Predictions of a model fitted to DFT.

According to ML-r2SCAN meta-GGA, the (010) surface of Be3PON3 in Cmc21 has an ionization energy of 6.33 eV. At the ML-r2SCAN meta-GGA level, LiCuAlBS4 in Pc (at 300 K) shows an isotopically pure lattice thermal conductivity of 6.8 W/(m K). At the ML-r2SCAN meta-GGA level, a MnIr/alumina gate stack (remark: a learned potential made the glass; this method failed a lab check) shows an effective work function of 4.72 eV. At the ML-r2SCAN+rVV10 with HSE06 band edges level, antisite tin on the nitrogen sublattice in Zn2SnSiN4 in Pmn2_1, no. 31 (remark: further charges may be stable) shows a transition level above valence band (+1/0) of 1.75 eV. At the ML model of a learned potential level, 81.7SiO2·16La2O3·2.4Sc2O3 glass shows a density of 3.46 g/cm³. According to ML-r2SCAN meta-GGA, Hf4SiAl in C2/m, no. 12 has a bulk modulus of 130 GPa. According to ML-r2SCAN meta-GGA, Ag5S4 in I4/m, no. 87 has a bulk modulus of 60 GPa. According to ML-r2SCAN with HSE06's shift, Si0.81Zr0.19O1.042N0.639 glass (remark: a learned potential made the glass; this method failed a lab check) has an estimated Tauc gap of 3.94 eV. At the ML-r2SCAN+rVV10 with HSE06 band edges level, lanthanum oxide (0001) [P-3m1] with a tantalum dioxide (100) [P4_2/mnm] overlayer (remark: this method failed a lab check) shows an electron barrier of 1.39 eV. At the ML-r2SCAN meta-GGA level, Ba4AgAu3 in Pm, no. 6 shows a bulk modulus of 31.1 GPa. At the ML model of a dielectric-dependent hybrid+SOC level, β-(AlxGa1−x)2O3 (x = 0.375)/β-AlInxGa1−xO3 (x = 0.5), pseudomorphic on β-Al0.5In0.25Ga1.25O3(−201) (remark: this method failed a lab check) shows an electron barrier from the first layer into the second of -0.22 eV. At the ML-r2SCAN meta-GGA level, the (010) surface of HfSc5C3 in Cmmm shows an adsorption energy of NH3 by r2SCAN of -1.30 eV. According to ML-r2SCAN+rVV10 with HSE06 band edges, TiN(001) on CaMoO4(001) (scheelite structure) has an electron barrier of 0.34 eV. According to ML-r2SCAN+rVV10 with HSE06 band edges, a vacant sulfur site in YIn2Ga6AuS10 in P-1, no. 2 (growth conditions giving the lowest defect formation energy) (remark: further charges may be stable) has a formation energy with Fermi level in mid gap of 1.49 eV. According to ML-r2SCAN with HSE06 band edges, interstitial Ca in CaMg2Sc3Ag3Te9 in C2/m (remark: further charges may be stable) has a transition level above valence band (+1/0) of 0.96 eV. According to ML-r2SCAN+rVV10, the lithium chloride (001)/platinum (001) interface (remark: this method failed a lab check) has a work of separation of 0.57 J/m².